formula  space group  theory  electrical resistivity at 300 K [micro-ohm cm]
InMo2N3  #166  ML-r2SCAN  44.2